{"compound": "Hf(0001)/ScPO4(100) (zircon type)", "method": "ML-r2SCAN+rVV10", "remark": "this method failed a lab check", "work of separation [J/m²]": 1.40}
{"compound": "CoAl(110)/HfC(001) (rock salt type)", "method": "ML-r2SCAN+rVV10", "remark": "this method failed a lab check", "work of separation [J/m²]": 2.64}
{"compound": "Pd(111)/Ni2B(101) (CuAl2 type)", "method": "ML-r2SCAN+rVV10", "remark": "this method failed a lab check", "work of separation [J/m²]": 4.07}
{"compound": "Al(001) on Sr-ended SrVO3(001) (cubic perovskite structure)", "method": "ML-r2SCAN+rVV10", "remark": "this method failed a lab check", "work of separation [J/m²]": 1.10}
{"compound": "K(110)/Si-terminated CoSi(111) (FeSi type)", "method": "ML-r2SCAN+rVV10", "remark": "this method failed a lab check", "work of separation [J/m²]": 1.38}
{"compound": "Ga(010)/RuO2(110) (rutile type)", "method": "ML-r2SCAN+rVV10", "remark": "this method failed a lab check", "work of separation [J/m²]": 2.22}
{"compound": "V(110)/Mo-terminated Mo3Si(001) (A15 type)", "method": "ML-r2SCAN+rVV10", "remark": "this method failed a lab check", "work of separation [J/m²]": 4.76}
{"compound": "TiAl(101)/SiO2(111) (α-cristobalite structure)", "method": "ML-r2SCAN+rVV10", "remark": "this method failed a lab check", "work of separation [J/m²]": 1.14}